Surrogate-model predictions for known or invented materials (not first-principles results).

## a-Al2O3 covered by La3Ir
ML-DFT-r2SCAN results
remark: a learned potential made the glass; this method failed a lab check
effective work function: 3.36 eV